Output of a DFT surrogate for possibly hypothetical materials (not first-principles results)

Compound; Space group; System; Method; Remark; Result
InGaN2(110) [wurtzite (10-10)] on top of Ba2MgWO6(110), fit 2; -; -; ML-r2SCAN+rVV10 with HSE06 band edges; -; valence offset (film less substrate) 1.92 eV
amorphous Ta–Al–O–N (21.1 at.% Ta, 15.2 at.% Al, 40.1 at.% O and 23.6 at.% N); -; -; ML-r2SCAN+rVV10; a learned potential made the glass; Young's modulus 147 GPa
GaF3(01-12) on top of SiC(110) [F-43m]; -; -; ML-r2SCAN+rVV10 with HSE06 band edges; -; valence offset (film less substrate) -5.00 eV
K2ZnSe2; Ibam; -; ML-HSE; -; predicted band gap 3.27 eV
Pd2Si(11-21) on top of tetragonal BaTiO3(100); -; -; ML-r2SCAN+rVV10 with HSE06 band edges; this method failed a lab check; electron barrier 0.19 eV
Sc4PdLa3; P4/mmm; -; ML-r²SCAN; -; bulk modulus 44.8 GPa
MgCd(CO3)2; R-3; interstitial carbon diffusion, ion charge: 2, path: the easiest; ML-HSE06 on a learned potential's paths; -; migration barrier 0.93 eV
In0.25Ga0.75As0.4375P0.5625/InAs0.25P0.75 on GaAs0.1875P0.8125(110); -; -; ML-HSE06 + SOC; this method failed a lab check; electron barrier from the first layer into the second -0.51 eV